# Learned estimates of DFT results for materials that may not exist (not calculations)

SiGe (Ge fraction 0.6875)/SiGe (Ge fraction 0.65625) heterojunction, strained to Si0.25Ge0.75 (110) by ML-HSE06 + spin-orbit coupling (remark: this method failed a lab check) → electron barrier from the first layer into the second -0.02 eV
Al0.5625Ga0.4375As0.875Sb0.125/InAlAs (In fraction 0.6875) heterojunction, strained to InAs (001) by ML-HSE06 + spin-orbit coupling (remark: this method failed a lab check) → electron barrier from the first layer into the second -0.38 eV
In0.6875Al0.3125P/Al0.5625Ga0.4375As0.4375Sb0.5625 on GaAs(001) by ML-HSE06 + spin-orbit coupling (remark: this method failed a lab check) → electron barrier from the first layer into the second -0.04 eV
SiGe (Ge fraction 0.96875)/Al0.375Ga0.625As0.6875Sb0.3125 heterojunction, strained to GaAs (001) by ML-HSE06 + spin-orbit coupling (remark: this method failed a lab check) → electron barrier from the first layer into the second 0.26 eV
AlAsP (P fraction 0.625)/MgSe heterojunction, strained to InP (001) by ML-HSE06 + spin-orbit coupling (remark: this method failed a lab check) → electron barrier from the first layer into the second 0.52 eV
In0.8125Al0.1875As0.75P0.25/AlGaSb (Al fraction 0.5625) heterojunction, strained to In0.8125Ga0.1875P (110) by ML-HSE06 + spin-orbit coupling (remark: this method failed a lab check) → electron barrier from the first layer into the second 0.33 eV
Si/GaAs heterojunction, strained to GaAs (001) by ML-HSE06 + spin-orbit coupling (remark: this method failed a lab check) → electron barrier from the first layer into the second 0.62 eV
Mg0.1875Zn0.8125O/Al0.125Ga0.875N on GaN(0001) by ML-HSE06 + spin-orbit coupling (remark: this method failed a lab check) → electron barrier from the first layer into the second 0.25 eV
GaAs/AlAsP (P fraction 0.5) heterojunction, strained to MgS (110) by ML-HSE06 + spin-orbit coupling (remark: this method failed a lab check) → electron barrier from the first layer into the second -0.09 eV
In0.5Ga0.5As0.8125P0.1875/ZnTe heterojunction, strained to InP (001) by ML-HSE06 + spin-orbit coupling (remark: this method failed a lab check) → electron barrier from the first layer into the second 1.28 eV
In0.3125Al0.3125Ga0.375P/AlGaAs (Al fraction 0.75) heterojunction, strained to GaAs (001) by ML-HSE06 + spin-orbit coupling (remark: this method failed a lab check) → electron barrier from the first layer into the second 0.09 eV
Al0.8125Ga0.1875P/In0.4375Ga0.5625As on GaP(001) by ML-HSE06 + spin-orbit coupling (remark: this method failed a lab check) → electron barrier from the first layer into the second -0.04 eV
AlGaSb (Al fraction 0.6875)/InAsSb (Sb fraction 0.4375) heterojunction, strained to GaSb (110) by ML-HSE06 + spin-orbit coupling (remark: this method failed a lab check) → electron barrier from the first layer into the second -1.09 eV
Al0.1875Ga0.8125As/In0.125Al0.4375Ga0.4375P on GaAs(001) by ML-HSE06 + spin-orbit coupling (remark: this method failed a lab check) → electron barrier from the first layer into the second -0.13 eV
In0.5Ga0.5As0.0625Sb0.9375/InAlSb (In fraction 0.375) heterojunction, strained to In0.25Al0.75Sb (001) by ML-HSE06 + spin-orbit coupling (remark: this method failed a lab check) → electron barrier from the first layer into the second 0.80 eV
HgZnSe (Hg fraction 0.3125)/Zn0.125Cd0.5625Mg0.3125S0.5Se0.5 heterojunction, strained to GaAs0.625Sb0.375 (110) by ML-HSE06 + spin-orbit coupling (remark: this method failed a lab check) → electron barrier from the first layer into the second 0.47 eV
Cd0.0625Mg0.9375Se0.6875Te0.3125/InAlAs (In fraction 0.5625) heterojunction, strained to In0.8125Al0.1875As (001) by ML-HSE06 + spin-orbit coupling (remark: this method failed a lab check) → electron barrier from the first layer into the second -0.67 eV
GaSb/In0.8125Ga0.1875As0.5Sb0.5 on GaSb(001) by ML-HSE06 + spin-orbit coupling (remark: this method failed a lab check) → electron barrier from the first layer into the second -0.61 eV
In0.6875Al0.3125As0.75Sb0.25/GaAs0.3125Sb0.6875 on InP(001) by ML-HSE06 + spin-orbit coupling (remark: this method failed a lab check) → electron barrier from the first layer into the second 0.27 eV
Al0.9375Ga0.0625As/In0.6875Al0.3125As on GaSb(001) by ML-HSE06 + spin-orbit coupling (remark: this method failed a lab check) → electron barrier from the first layer into the second -0.39 eV
InAsSb (Sb fraction 0.0625)/In0.1875Al0.25Ga0.5625As0.4375P0.5625 heterojunction, strained to In0.75Al0.25As (001) by ML-HSE06 + spin-orbit coupling (remark: this method failed a lab check) → electron barrier from the first layer into the second 0.72 eV
InAsP (P fraction 0.1875)/In0.9375Al0.0625As0.4375P0.5625 heterojunction, strained to InP (001) by ML-HSE06 + spin-orbit coupling (remark: this method failed a lab check) → electron barrier from the first layer into the second 0.26 eV
InAs0.5P0.5/Hg0.1875Zn0.125Cd0.6875Se on ZnTe(001) by ML-HSE06 + spin-orbit coupling (remark: this method failed a lab check) → electron barrier from the first layer into the second -0.10 eV
GaP/AlAsP (P fraction 0.0625) heterojunction, strained to GaP (001) by ML-HSE06 + spin-orbit coupling (remark: this method failed a lab check) → electron barrier from the first layer into the second -0.53 eV